Estimates for ideal, clean interfaces

Task: estimate the surrogate r2SCAN+rVV10 result for cubic HgF₂(111) on a cubic ThO₂(111) substrate.
Answer: work of separation 1.9 J/m^2

Task: estimate the surrogate r2SCAN+rVV10 result for I4/mmm In(001) on Fm-3m RbF(100) (remark: this method failed a lab check: work of separation).
Answer: work of separation 0.31 J/m^2

Task: estimate the surrogate r2SCAN+rVV10 result for orthorhombic HfSi(001) on a cubic YbHg(110) substrate.
Answer: work of separation 2.04 J/m^2

Task: estimate the surrogate r2SCAN+rVV10 result for trigonal Co₂AlSi₂(0001) on a cubic CdTe(100) substrate (remark: this method failed a lab check: work of separation).
Answer: work of separation 0.62 J/m^2

Task: estimate the surrogate r2SCAN+rVV10 result for P42/mnm Ti2N(210) on Pnma Ir3Si4(100).
Answer: work of separation 3.96 J/m^2

Q: What does surrogate r2SCAN+rVV10 give for tetragonal TaO₂(100) on a tetragonal AgInSe₂(101) substrate (remark: this method failed a lab check: work of separation)?
A: The work of separation is 0.68 J/m^2.

Task: estimate the surrogate r2SCAN+rVV10 result for tetragonal Pd₄Se(100) on a cubic LaAlO₃(110) substrate (remark: this method failed a lab check: work of separation).
Answer: work of separation 1.55 J/m^2

Q: What does surrogate r2SCAN+rVV10 give for cubic ScSb(100) on a trigonal Pr₂O₂Se(0001) substrate (remark: this method failed a lab check: work of separation)?
A: The work of separation is 0.88 J/m^2.

Q: What does surrogate r2SCAN+rVV10 give for cubic CaSe(100) on a hexagonal SrAgP(101̄0) substrate?
A: The work of separation is 0.7 J/m^2.

Task: estimate the surrogate r2SCAN+rVV10 result for orthorhombic ScSi(010) on a cubic Ag(110) substrate.
Answer: work of separation 2.31 J/m^2

Q: What does surrogate r2SCAN+rVV10 give for cubic YAg(111) on a cubic GaN(110) substrate (remark: this method failed a lab check: work of separation)?
A: The work of separation is 2.74 J/m^2.

Q: What does surrogate r2SCAN+rVV10 give for rhombohedral Sb(0001) on a tetragonal CuPN₂(100) substrate (remark: this method failed a lab check: work of separation)?
A: The work of separation is 1.33 J/m^2.

Q: What does surrogate r2SCAN+rVV10 give for Pnma TiSi(001) on Im-3m K(100)?
A: The work of separation is 0.81 J/m^2.

Task: estimate the surrogate r2SCAN+rVV10 result for TiSi₂(001) [Cmcm] on a tetragonal TiAl₃(001) substrate.
Answer: work of separation 3.14 J/m^2

Q: What does surrogate r2SCAN+rVV10 give for V(110) on CaMoO4(001) (scheelite structure) (remark: this method failed a lab check: a work of adhesion's change between two substrates)?
A: The work of separation is 2.57 J/m^2.

Task: estimate the surrogate r2SCAN+rVV10 result for cubic BaMoO₃(100) on a cubic ScPtSb(100) substrate (remark: this method failed a lab check: work of separation).
Answer: work of separation 1.28 J/m^2